# Surrogate-model predictions for materials that may not exist (not calculations)

[ML-r2SCAN+rVV10 with HSE06 band edges] Rh(001) on MgAl2O4(001) (spinel structure): electron injection barrier = 3.6 eV
[ML-r2SCAN+rVV10 with HSE06 band edges] Cu3Au(111) coating on Sn-terminated CaSnO3(010) (orthorhombic perovskite type): electron injection barrier = 1.5 eV
[ML-r2SCAN+rVV10 with HSE06 band edges] Sc(0001) coating on In2O3(0001) (corundum structure): electron injection barrier = -0.7 eV
[ML-r2SCAN+rVV10 with HSE06 band edges] La(111) on BP(110) (zinc blende structure): electron injection barrier = 1.4 eV
[ML-r2SCAN+rVV10 with HSE06 band edges] Mo(110) coating on Y2Si2O7(110) (thortveitite type): electron injection barrier = 1.9 eV
[ML-r2SCAN+rVV10 with HSE06 band edges] Sr(001) on BeAl2O4(100) (olivine structure): electron injection barrier = 3.6 eV
[ML-r2SCAN+rVV10 with HSE06 band edges] Pt3Sn(111) coating on YPO4(100) (zircon type): electron injection barrier = 4.2 eV
[ML-r2SCAN+rVV10 with HSE06 band edges] CuZn(110) coating on SrF2(111) (fluorite type): electron injection barrier = 3.6 eV
[ML-r2SCAN+rVV10 with HSE06 band edges] Ni(111) on SiC(11−20) (4H structure): electron injection barrier = 1.6 eV
[ML-r2SCAN+rVV10 with HSE06 band edges] Ir(111) coating on CaWO4(001) (scheelite type): electron injection barrier = 1.7 eV
[ML-r2SCAN+rVV10 with HSE06 band edges] Tl(0001) coating on CaWO4(001) (scheelite type): electron injection barrier = 0.8 eV
[ML-r2SCAN+rVV10 with HSE06 band edges] Ti(0001) coating on ZrO2(111) (baddeleyite structure): electron injection barrier = 0.9 eV